According to ML-r2SCAN+rVV10, NiAl(110)/MgO(001) (remark: this method failed a lab check) has a separation work of 0.7 J/m2.